Estimates, from a fitted model

Columns: ML-estimated bandgap [eV]; ML-estimated static dielectric constant
EuBiSe2I9 is 1.35 8.2
LiCaBr3 is 6.58 9.5
LaMo0.03N3W0.97 is 1.27 42.0
AgSe2Te3Br is 1.11 26.1
Sr2Li4CoGe4S13 is 2.28 9.3
In0.11Ga0.89Sb is 0.61 16.2
Sn0.02Pb0.98I3C is 1.97 16.0
CsAlS2 is 4.70 7.4
Mn0.5Zn0.5Ag2S2 is 1.66 12.1
Ca5Nb4O15 is 4.06 39.7
Rb2Zn4.75Mg0.25As4 is 1.03 15.2
CsSc0.4In0.6Se2 is 2.43 10.3
NiAl0.25Re0.75Br4 is 2.05 5.9
Sr0.06Ca0.94SO4 is 8.09 6.7
BiSiRh is 0.52 29.9
K2VAgO4 is 2.84 8.2
Sr0.85Ce0.15Ir4Al2Si4 is 0.37 26.6
AlH6Y is 3.43 17.1
CuZnSO is 1.20 12.4
Ni0.05Ag4.95SbS4 is 1.50 17.9
Pb0.6Sr0.4Te is 1.06 41.8
CsSn0.15Ge0.85Br3 is 2.35 16.2
RbInTe2 is 1.88 9.8
Fe0.4Hg0.6SiTe4Tl2 is 0.80 27.3